* UZrSe4 in R-3c, rhombohedral: ML-r²SCAN+rVV10 DOS at EF 0.250 per eV per atom
* Hf2Mn3Au in P63/mmc, hexagonal: ML-r²SCAN DOS at EF 0.68 per eV per atom
* BaPrMg2Te2Pt4 in P42/mnm, tetragonal: ML-r²SCAN DOS at EF 0.263 per eV per atom
* Li2Zr3N4 in R3m, rhombohedral: ML-r²SCAN DOS at EF 0.151 per eV per atom